Neural-network predictions (not first-principles results).

crystal & symmetry & method & result \\
\hline
intermetallic BaAuZn$_2$ & R$\bar{3}$m, no. 166 & ML-r2SCAN & formation energy per atom including spin-orbit coupling -0.46 eV/atom \\
Cu$_4$BiSb$_2$Pd$_{10}$Au$_2$ & R$\bar{3}$m, no. 166 & ML-r2SCAN & imaginary part of the interband dielectric function at 2 eV 15.9 \\